## CuRh₂Nb₂ in No. 127
ML-DFT (r2SCAN) results
bulk modulus B: 213 GPa

## IrRa₆O₁₂ in No. 148
ML-DFT (PBEsol) results
bulk modulus B: 72 GPa

## BaMg5Tl2 in Cm
ML-DFT (r2SCAN) results
bulk modulus B: 34.1 GPa

## ZrAl2PdRh2 in I4/m
ML-DFT (r2SCAN) results
bulk modulus B: 175 GPa